Estimates, from a fitted model

For each compound: ML-estimated optical dielectric constant; ML-estimated static permittivity; ML-estimated enthalpy of formation ΔH_f [eV/atom]; ML-estimated volume per atom [Å³/atom]; ML-estimated bulk modulus [GPa]
Rb2Be2Fe3Ag7O11: 4.70, 11.5, -1.3, 14.4, 87
TlI3: 7.3, 11.8, -0.34, 41, 10.3
AsCl5: 3.38, 4.60, -0.59, 29, 7.6
CoErRbS3: 4.86, 10.2, -1.5, 25, 35.3
Na3Cl6I: 2.75, 5.9, -1.4, 26, 14.8
Sn0.7SePb0.3: 27.8, 194, -0.45, 27, 49.2
RbCuF3: 2.64, 7.0, -2.4, 14.4, 48.5
EuCoO3: 7.3, 19.8, -2.4, 10.8, 177
LaCd3Sb3: 17.7, 26.6, -0.46, 30, 45.4
Cd0.1Zn2.9N2: 7.4, 15.9, -0.09, 11.8, 147
Fe0.5Cu0.5Cr2Se4: 12.5, 14.1, -0.64, 19.9, 73
CeCo4P12: 21.5, 28.5, -0.64, 14.2, 146
Ag2CuO2: 7.2, 10.5, -0.41, 13.8, 95
Y2Se3: 6.4, 14.2, -2.1, 28, 55
Br4KYb: 2.86, 6.5, -2.1, 34, 15.2
SrHg3Ru4O12: 10.6, 26.6, -1.2, 12.0, 193